ML-DFT (r2SCAN) predicts that the (110) surface of cubic Ta3Te (Pm-3n) has an adsorption energy of H by r2SCAN of -0.95 eV.

an ML model of the study of adsorption in HSE06 (starting from r2SCAN's structures) gives the (011) surface of orthorhombic CuSc2 (Pnma) an adsorption energy of CO by HSE06 of -3.18 eV.

ML-DFT (r2SCAN) predicts that the (10-11) surface of hexagonal Bi8Ag7NbO11 (P-62m) has an adsorption energy of H by r2SCAN of -0.37 eV.

ML-DFT (r2SCAN) predicts that the (100) surface of Ru3Be17 (Im-3) has an adsorption energy of S by r2SCAN of -2.72 eV.